| Compound | Method | Remark | Static k value |
|---|---|---|---|
| a-Zr23.4La6.9Hf4.1O65.5 | ML-r2SCAN | a learned potential made the glass | 23.8 |
| a-Zr21.6Ba7.9Hf6.5O64 | ML-r2SCAN | a learned potential made the glass | 19.5 |
| amorphous Ge15Te48Se37 | ML-r2SCAN | a learned potential made the glass | 18.5 |
| amorphous indium-silicon-tellurium (26 at.% In, 27 at.% Si and 47 at.% Te) | ML-r2SCAN | a learned potential made the glass | 19.7 |
| amorphous Sn46In32Mg22 oxide | ML-r2SCAN | a learned potential made the glass | 14.5 |
| a-Al23.7Si19.4O21.6N35.2 | ML-r2SCAN | a learned potential made the glass | 8.9 |
| a-Si21.1La14.7O64.2 | ML-r2SCAN | a learned potential made the glass | 11.9 |
| a-Al18.5Y13Si10.5O37.1N20.9 | ML-r2SCAN | a learned potential made the glass | 12.1 |
| a-Si24.4Mg14.4Zr2.5O39.9N18.8 | ML-r2SCAN | a learned potential made the glass | 8.7 |
| a-W18.3Pb9.9La2.8O69 | ML-r2SCAN | a learned potential made the glass | 15.5 |
| a-Al19Hf8.8Ta7.4O64.7 | ML-r2SCAN | a learned potential made the glass | 13.3 |
| a-In20.4Ga13.3Zn7.9O58.4 | ML-r2SCAN | a learned potential made the glass | 14.3 |
| amorphous germanium-antimony-selenium (8 at.% Ge, 8 at.% Sb and 84 at.% Se) | ML-r2SCAN | a learned potential made the glass | 10.5 |
| amorphous Si51Al49 oxynitride with 67% N | ML-r2SCAN | a learned potential made the glass | 8.9 |
| a-Zn22.6Te10.5W5.8O61.1 | ML-r2SCAN | a learned potential made the glass | 15.0 |
| a-Si29.6Al11.5O24.2N34.8 | ML-r2SCAN | a learned potential made the glass | 7.8 |
| a-In22.35Ga12.94Sn3.14Zr0.78O60.78 | ML-r2SCAN | a learned potential made the glass | 14.9 |
| a-Sn20.3Ge6.7W4.8O68.3 | ML-r2SCAN | a learned potential made the glass | 12.7 |
| amorphous Pt48Ti24Hf24Ta4 oxide | ML-r2SCAN | a learned potential made the glass | 18.0 |
| a-In25.6Sn8.8Al3.8O61.8 | ML-r2SCAN | a learned potential made the glass | 15.3 |
| amorphous Y48Al43Hf9 oxide | ML-r2SCAN | a learned potential made the glass | 14.6 |
| a-La23.9Hf9.7Si8.4O30.2N27.9 | ML-r2SCAN | a learned potential made the glass | 23.5 |
| a-Al36.8La1.6Ta1.2O60.5 | ML-r2SCAN | a learned potential made the glass | 9.6 |
| amorphous indium zinc gallium tungsten oxide (In$_{0.46}$Zn$_{0.28}$Ga$_{0.15}$W$_{0.11}$O$_{1.525}$) | ML-r2SCAN | a learned potential made the glass | 15.7 |